amorphous Se-Te-Nb (29 at.% Te and 12 at.% Nb, balance Se); ML-r2SCAN+rVV10 (remark: a learned potential made the glass); energy of formation from the elements: -0.14 eV per atom
amorphous Fe-Si-B (27 at.% Si and 14 at.% B, balance Fe); ML-DFT (r2SCAN) (remark: a learned potential made the glass); energy of formation from the elements: -0.06 eV per atom
amorphous La44Se42Nb14; ML-r2SCAN+rVV10 (remark: a learned potential made the glass); energy of formation from the elements: -1.49 eV per atom
Fe-Si-Ti glass (16 at.% Si and 6 at.% Ti, balance Fe); ML-DFT (r2SCAN) (remark: a learned potential made the glass); energy of formation from the elements: -0.06 eV per atom
amorphous aluminum titanium oxide (Al0.81Ti0.19O1.595); ML-r2SCAN+rVV10 (remark: a learned potential made the glass); energy of formation from the elements: -3.25 eV per atom
amorphous aluminum tantalum boron oxide (Ta/(Al+Ta+B) = 0.23, B/(Al+Ta+B) = 0.09); ML-r2SCAN+rVV10 (remark: a learned potential made the glass); energy of formation from the elements: -3.09 eV per atom
amorphous silicon phosphorus boron oxide (Si0.83P0.11B0.06O2.025); ML-r2SCAN+rVV10 (remark: a learned potential made the glass); energy of formation from the elements: -2.86 eV per atom
Fe-Si-P-Y glass (21 at.% Si, 9 at.% P and 5 at.% Y, balance Fe); ML-DFT (r2SCAN) (remark: a learned potential made the glass); energy of formation from the elements: -0.19 eV per atom
amorphous La49Hf28Zr15Ba8 oxide; ML-r2SCAN+rVV10 (remark: a learned potential made the glass); energy of formation from the elements: -3.70 eV per atom
amorphous zinc hafnium magnesium oxide (Hf/(Zn+Hf+Mg) = 0.33, Mg/(Zn+Hf+Mg) = 0.14); ML-r2SCAN+rVV10 (remark: a learned potential made the glass); energy of formation from the elements: -2.61 eV per atom
Ni-Co-Zr glass (11 at.% Co and 10 at.% Zr, balance Ni); ML-DFT (r2SCAN) (remark: a learned potential made the glass); energy of formation from the elements: -0.04 eV per atom
amorphous tin tungsten hafnium oxide (W/(Sn+W+Hf) = 0.18, Hf/(Sn+W+Hf) = 0.15); ML-r2SCAN+rVV10 (remark: a learned potential made the glass); energy of formation from the elements: -2.11 eV per atom